Estimates from a network trained on simulations for known or invented materials:

According to ML-DFT (r2SCAN), Fe0.65Ta0.22B0.13 glass (remark: a learned potential made the glass) has a density of 10.49 g/cm^3.

According to ML-r2SCAN+rVV10, amorphous Mo53Hf47 oxide (remark: a learned potential made the glass) has a density of 6.45 g/cm^3.

At the ML-DFT (r2SCAN) level, Co0.87P0.1C0.03 glass (remark: a learned potential made the glass) shows a density of 8.45 g/cm^3.

According to ML-r2SCAN+rVV10, amorphous BaLaOxNy (Ba:La = 85:15, O:N = 81:19) (remark: a learned potential made the glass) has a density of 5.47 g/cm^3.

According to ML-r2SCAN+rVV10, amorphous Nb0.63Al0.33Ti0.04O2.15 (remark: a learned potential made the glass) has a density of 4.06 g/cm^3.

At the ML-r2SCAN+rVV10 level, amorphous Ti53Mg34B13 oxynitride with 30% N (remark: a learned potential made the glass) shows a density of 3.54 g/cm^3.

At the ML-r2SCAN+rVV10 level, amorphous Zr0.7Sr0.3O1.7 (remark: a learned potential made the glass) shows a density of 5.07 g/cm^3.

According to ML-r2SCAN+rVV10, amorphous Nb0.65La0.25Al0.1O2.15 (remark: a learned potential made the glass) has a density of 4.92 g/cm^3.

At the ML-r2SCAN+rVV10 level, amorphous Bi33Si33La18Hf16 oxide (remark: a learned potential made the glass) shows a density of 6.46 g/cm^3.

At the ML-r2SCAN+rVV10 level, amorphous W0.42Ge0.24Si0.22Sn0.12O2.42 (remark: a learned potential made the glass) shows a density of 4.54 g/cm^3.

According to ML-r2SCAN+rVV10, amorphous Si0.76B0.13W0.11O2.045 (remark: a learned potential made the glass) has a density of 2.71 g/cm^3.

At the ML-DFT (r2SCAN) level, amorphous Zr78P16Ge6 (remark: a learned potential made the glass) shows a density of 6.33 g/cm^3.

At the ML-r2SCAN+rVV10 level, amorphous Zr80La14Si6 oxide (remark: a learned potential made the glass) shows a density of 5.46 g/cm^3.

According to ML-r2SCAN+rVV10, amorphous Ga0.68Ge0.2Te0.12 (remark: a learned potential made the glass) has a density of 5.52 g/cm^3.

According to ML-r2SCAN+rVV10, amorphous K0.42Sb0.4Se0.18 (remark: a learned potential made the glass) has a density of 4.52 g/cm^3.

According to ML-DFT (r2SCAN), Fe0.71Cu0.21Zr0.08 glass (remark: a learned potential made the glass) has a density of 7.78 g/cm^3.

According to ML-r2SCAN+rVV10, amorphous SiCaOxNy (Si:Ca = 80:20, O:N = 27:73) (remark: a learned potential made the glass) has a density of 2.91 g/cm^3.

At the ML-DFT (r2SCAN) level, Co0.8Lu0.2 glass (remark: a learned potential made the glass) shows a density of 10.04 g/cm^3.

According to ML-r2SCAN+rVV10, amorphous Sb0.19Te0.68S0.13 (remark: a learned potential made the glass) has a density of 5.52 g/cm^3.

According to ML-r2SCAN+rVV10, amorphous W0.48Zr0.35Ta0.17O2.565 (remark: a learned potential made the glass) has a density of 5.81 g/cm^3.

At the ML-r2SCAN+rVV10 level, amorphous Al67Hf29B4 oxynitride with 39% N (remark: a learned potential made the glass) shows a density of 5.51 g/cm^3.

According to ML-r2SCAN+rVV10, amorphous Zr0.22As0.27Se0.51 (remark: a learned potential made the glass) has a density of 4.89 g/cm^3.

According to ML-DFT (r2SCAN), Zr0.58Hf0.15B0.27 glass (remark: a learned potential made the glass) has a density of 7.49 g/cm^3.

At the ML-r2SCAN+rVV10 level, amorphous Sb93Sr7 oxide (remark: a learned potential made the glass) shows a density of 5.62 g/cm^3.

According to ML-r2SCAN+rVV10, amorphous AlSiYOxNy (Al:Si:Y = 74:20:6, O:N = 61:39) (remark: a learned potential made the glass) has a density of 3.23 g/cm^3.

According to ML-r2SCAN+rVV10, amorphous In0.56Sn0.4Ga0.04O1.7 (remark: a learned potential made the glass) has a density of 6.72 g/cm^3.

According to ML-DFT (r2SCAN), amorphous Fe0.8Ta0.14Te0.06 (remark: a learned potential made the glass) has a density of 9.45 g/cm^3.

According to ML-r2SCAN+rVV10, amorphous Ge0.26Sb0.17Se0.27S0.3 (remark: a learned potential made the glass) has a density of 4.19 g/cm^3.

According to ML-r2SCAN+rVV10, amorphous AlSiCaOxNy (Al:Si:Ca = 43:35:22, O:N = 84:16) (remark: a learned potential made the glass) has a density of 2.85 g/cm^3.

According to ML-r2SCAN+rVV10, amorphous La0.53Nb0.47O1.97 (remark: a learned potential made the glass) has a density of 5.57 g/cm^3.

At the ML-r2SCAN+rVV10 level, amorphous Zr0.54Ge0.16Sb0.16Se0.14 (remark: a learned potential made the glass) shows a density of 6.43 g/cm^3.

At the ML-r2SCAN+rVV10 level, amorphous La0.5Zr0.45Ti0.05O1.75 (remark: a learned potential made the glass) shows a density of 5.81 g/cm^3.